ML estimates (not calculations).

When non-crystalline TeO2–La2O3–SiO2 (65.5 mol% TeO2, 14.9 mol% La2O3, 19.5 mol% SiO2) is calculated with ML-r²SCAN+rVV10 (remark: a learned potential made the glass), the Young's modulus of elasticity is 49.2 GPa.

When amorphous Al73Ba18C9 oxide is calculated with ML-r²SCAN+rVV10 (remark: a learned potential made the glass), the Young's modulus of elasticity is 89 GPa.

We ran ML-r²SCAN+rVV10 on non-crystalline MgO–ZnO–GeO2–SnO2 (50 mol% MgO, 24 mol% ZnO, 14 mol% GeO2, 12 mol% SnO2) (remark: a learned potential made the glass) and found that its Young's modulus of elasticity is 113 GPa.

When non-crystalline La2O3–SnO2 (55 mol% La2O3, 45 mol% SnO2) is calculated with ML-r²SCAN+rVV10 (remark: a learned potential made the glass), the Young's modulus of elasticity is 86 GPa.